Surrogate-model predictions

α-Al2O3 (space group R-3c), iron at an aluminum site next to gallium replacing an aluminum atom by estimated HSE06 → energy gain upon Fe_Al(+2) + Ga_Al(0) → Fe_Al–Ga_Al(+2) -0.02 eV
tetragonal ZrO2, Si(i) [+2] by surrogate r2SCAN → migration enthalpy 1.76 eV